crystal  symmetry  functional  result
Pa-3 RuSe2(100) on F-43m YNiBi(100)  -  ML-r2SCAN+rVV10  shortest interatomic distance across the interface 2.3 angstrom
Sc12Ru2PtRh6Au3  R-3m  ML-r2SCAN meta-GGA  longitudinal acoustic velocity 4.9 km/s